Predictions of a model fitted to DFT (not first-principles results).

We ran ML-DFT-r2SCAN on Mg12Sc4As3N9 (Cmcm) (at 300 K) and found that its lattice thermal conductivity along [001] is 3.7 W/mK. We ran ML-r²SCAN+rVV10 on K<sub>3</sub>P (tripotassium phosphide) (P2/m) and found that its predicted V(∂E<sub>g</sub>^dir/∂V) is -2.45 eV.